# Output of a DFT surrogate for materials that may not exist (not simulated directly)

With ML-r²SCAN, we obtain for orthorhombic Be2Ag2O3 (space group #63) a heat of formation of -1.6 eV per atom.